ML-r2SCAN+rVV10 predicts that melt-quenched amorphous Zn32.6Ga9.8In4.2O53.5 (remark: a learned potential made the glass) has a Young's modulus of elasticity of 94 GPa.
ML-DFT (r2SCAN) predicts that a-TiCaW (atomic ratio Ti:Ca:W = 57:37:6) (remark: a learned potential made the glass; the modulus is about 15% above a fully relaxed glass's) has a Young's modulus of elasticity of 35.8 GPa.
ML-DFT (r2SCAN) gives a-CoFeB (atomic ratio Co:Fe:B = 48:26:26) (remark: a learned potential made the glass; the modulus is about 15% above a fully relaxed glass's) a Young's modulus of elasticity of 193 GPa.
ML-r2SCAN+rVV10 predicts that melt-quenched amorphous AlGeTeS (atomic ratio Al:Ge:Te:S = 23:20:24:33) (remark: a learned potential made the glass) has a Young's modulus of elasticity of 34.1 GPa.
ML-DFT (r2SCAN) predicts that amorphous Fe85B8Ni7 (remark: a learned potential made the glass; the modulus is about 15% above a fully relaxed glass's) has a Young's modulus of elasticity of 150 GPa.
ML-DFT (r2SCAN) predicts that melt-quenched amorphous cobalt-boron-phosphorus (66 at.% Co, 17 at.% B and 17 at.% P) (remark: a learned potential made the glass; the modulus is about 15% above a fully relaxed glass's) has a Young's modulus of elasticity of 182 GPa.
ML-r2SCAN+rVV10 predicts that amorphous Ge5Se62Te33 (remark: a learned potential made the glass) has a Young's modulus of elasticity of 15.3 GPa.
ML-DFT (r2SCAN) predicts that amorphous Cu63Al28Ni9 (remark: a learned potential made the glass; the modulus is about 15% above a fully relaxed glass's) has a Young's modulus of elasticity of 106 GPa.
ML-r2SCAN+rVV10 predicts that melt-quenched amorphous BCN (atomic ratio B:C:N = 25:60:15, ρ = 2.802 g/cm³) (remark: a learned potential made the glass) has a Young's modulus of elasticity of 447 GPa.
ML-r2SCAN+rVV10 predicts that melt-quenched amorphous Zr13.4La11.3Ti10.6O64.8 (remark: a learned potential made the glass) has a Young's modulus of elasticity of 109 GPa.
ML-r2SCAN+rVV10 predicts that amorphous Co77P23 oxide (remark: a learned potential made the glass) has a Young's modulus of elasticity of 79 GPa.
ML-r2SCAN+rVV10 gives melt-quenched amorphous Ta17La13.4Zr2.3O67.3 (remark: a learned potential made the glass) a Young's modulus of elasticity of 89 GPa.